Calculated results with some random noise added

Task: estimate the approximate HSE06 result for the 1NN complex of a vacancy on the Hf sublattice with an extra Li atom between lattice sites in monoclinic HfO2 [P21/c] (remark: the host may rearrange around v_Hf–Li_i(+1)).
Answer: transition level below conduction band (+1/-1) 4.28 eV

Task: estimate the approximate HSE06 result for a complex of a vacancy left by a missing Si atom and a vacancy on the C sublattice at nearest-neighbour separation in 4H-SiC.
Answer: ε(0/-1) above the valence band maximum 2.05 eV